Rough figures, taken from calculations and perturbed at random

Q: What does approximate HSE06 give for the F_O-Mg_Si complex in alpha-quartz silicon dioxide (P3_221)?
A: The association energy (energy cost of separating the pair) for (F_O–Mg_Si)^× formed from F_O^• + Mg_Si′ is 3.18 eV.

Q: What does approximate HSE06 give for Mg on Hf's site next to Sc on Hf's site in HfZrO4 (Pc) (an ordered alloy) (remark: the host may rearrange around Mg_Hf–Sc_Hf(0); the host may rearrange around Mg_Hf(+1); a lower state of Mg_Hf(+1) may be missing)?
A: The association energy (energy cost of separating the pair) for (Mg_Hf–Sc_Hf)^× formed from Mg_Hf^• + Sc_Hf′ is 0.97 eV.

Task: estimate the approximate HSE06 result for the H_i-H_i complex in sphalerite zinc telluride.
Answer: association energy (energy cost of separating the pair) for neutral pair from neutral constituents 3.65 eV

Q: What does approximate HSE06 give for B on Si's site next to P on Si's site in 3C-SiC (F-43m)?
A: The association energy (energy cost of separating the pair) for (B_Si–P_Si)^× formed from B_Si′ + P_Si^• is 0.19 eV.

Task: estimate the approximate HSE06 result for the Si_Ga-Sn_Ga complex in wurtzite gallium(III) nitride.
Answer: association energy (energy cost of separating the pair) for neutral pair from neutral constituents -0.12 eV

Task: estimate the approximate HSE06 result for the Cl_O-N_O complex in monoclinic gallium(III) oxide.
Answer: association energy (energy cost of separating the pair) for neutral pair from neutral constituents 2.81 eV

Task: estimate the approximate HSE06 result for the Ti_Al-H_i complex in 2H-aluminum nitride.
Answer: association energy (energy cost of separating the pair) for neutral pair from neutral constituents 2.33 eV

Task: estimate the approximate HSE06 result for the Na_Zn-S_O complex in wurtzite zinc(II) oxide (remark: a level of Na_Zn may be missing).
Answer: association energy (energy cost of separating the pair) for (Na_Zn–S_O)′ formed from Na_Zn′ + S_O^× -0.24 eV